# Approximate values from a learned model for possibly hypothetical materials (not simulated directly)

With ML-r²SCAN, we obtain for the Ni3Ti/hafnium oxide interface (remark: a learned potential made the glass) a work per unit area to separate the interface without relaxation of 2.74 J m-2.
Calculations on amorphous As22Ge29Te49 with ML-r²SCAN+rVV10 (remark: a learned potential made the glass) yield a ρ of 5.29 g/cm3.
Calculations on a sodium tantalate/BaSn0.25Ti0.75O3 heterostructure, pseudomorphic on KTaO3(001) with an ML model of a dielectric-dependent hybrid with spin–orbit coupling (remark: this method failed a lab check) yield a hole barrier from the first layer into the second layer of -0.11 eV.
With ML-HSE06, we obtain for monoclinic N7 Si4 Y2 (Cm) an estimated energy band gap of 1.61 eV.